Machine-learning estimates, not calculations

Fe2B(211)/ZnGeP2(110) by ML-estimated r2SCAN+rVV10 (remark: this method failed a lab check: work of separation) => work of separation 2.41 J/m²
WC(10-10)/Sr2Nb5O9(001) by ML-estimated r2SCAN+rVV10 => work of separation 2.84 J/m²
FePt(101)/Be(0001) by ML-estimated r2SCAN+rVV10 => work of separation 4.09 J/m²
Pm-3m FeCo(110) on P-3m1 BaMg2Sb2(0001) by ML-estimated r2SCAN+rVV10 (remark: this method failed a lab check: work of separation) => work of separation 1.79 J/m²
Cmcm TiSi2(001) on I4/mmm TiH2(101) by ML-estimated r2SCAN+rVV10 => work of separation 2.27 J/m²
R-3m SrSn2As2(0001) on Fd-3m LaRh2(111) by ML-estimated r2SCAN+rVV10 => work of separation 1.51 J/m²
P63/mmc Ti3Al(10-10) on P6/mmm SrAg5(10-10) by ML-estimated r2SCAN+rVV10 => work of separation 2.76 J/m²
Fm-3m ScSe(100) on I4/mmm K2MgH4(001) by ML-estimated r2SCAN+rVV10 (remark: this method failed a lab check: work of separation) => work of separation 0.57 J/m²
W2B(001)/ScGe(010) by ML-estimated r2SCAN+rVV10 => work of separation 4.29 J/m²
CeO2(111)/CsS(010) by ML-estimated r2SCAN+rVV10 => work of separation 0.43 J/m²
YN(100)/Cs2O(0001) by ML-estimated r2SCAN+rVV10 => work of separation 0.26 J/m²
SrHg(100)/LaScO3(001) by ML-estimated r2SCAN+rVV10 (remark: this method failed a lab check: work of separation) => work of separation 0.99 J/m²
ZrIr3(111)/Rh(110) by ML-estimated r2SCAN+rVV10 => work of separation 4.69 J/m²
I-42d CuAlTe2(110) on P-4m2 InGaAs2(112) [zincblende (110)] by ML-estimated r2SCAN+rVV10 => work of separation 1.23 J/m²
ferroelectric orthorhombic ZrO2(100)/K3AuO(100) by ML-estimated r2SCAN+rVV10 => work of separation 0.76 J/m²
Pm-3m SmRh(110) on P63/mmc Ho(10-10) by ML-estimated r2SCAN+rVV10 => work of separation 2.84 J/m²
Pt(100)/RbLaS2(10-14) by ML-estimated r2SCAN+rVV10 (remark: this method failed a lab check: work of separation) => work of separation 1.61 J/m²
Hf5Ge3(0001)/InP(111)A by ML-estimated r2SCAN+rVV10 (remark: this method failed a lab check: work of separation) => work of separation 2.61 J/m²
TiIr3(111)/PbSb2O6(11-20) by ML-estimated r2SCAN+rVV10 (remark: this method failed a lab check: work of separation) => work of separation 2.6 J/m²
VB(010)/Ru5Si3(010) by ML-estimated r2SCAN+rVV10 => work of separation 5 J/m²
PbO(100)/Li2CN2(101) by ML-estimated r2SCAN+rVV10 => work of separation 0.3 J/m²
Fm-3m GdSb(100) on P4/nmm InBi(001) by ML-estimated r2SCAN+rVV10 => work of separation 0.62 J/m²
YB6(110)/NdOCl(001) by ML-estimated r2SCAN+rVV10 (remark: this method failed a lab check: work of separation) => work of separation 0.65 J/m²
Ni3Si(111)/LiNbO2(0001) by ML-estimated r2SCAN+rVV10 (remark: this method failed a lab check: work of separation) => work of separation 1.1 J/m²
PrB6(111)/ThRh3(110) by ML-estimated r2SCAN+rVV10 => work of separation 3.5 J/m²
Fe3Al2Si4(021)/Rb2PtS2(013) by ML-estimated r2SCAN+rVV10 (remark: this method failed a lab check: work of separation) => work of separation 1.51 J/m²
ZrSi2(001)/ThN(111) by ML-estimated r2SCAN+rVV10 => work of separation 2.69 J/m²
Co2Al9(001)/MoP(10-10) by ML-estimated r2SCAN+rVV10 => work of separation 2.82 J/m²
I41/amd CaCrO4(100) on Cmc21 Ag2GeS3(100) by ML-estimated r2SCAN+rVV10 => work of separation 0.29 J/m²
cubic ZrO2(110)/GaGeTe(0001) by ML-estimated r2SCAN+rVV10 => work of separation 0.46 J/m²
ZrRh3(111)/trigonal GeO2(10-10) by ML-estimated r2SCAN+rVV10 (remark: this method failed a lab check: work of separation) => work of separation 3.51 J/m²
La2O2Te(103)/CdAs2(100) by ML-estimated r2SCAN+rVV10 => work of separation 0.67 J/m²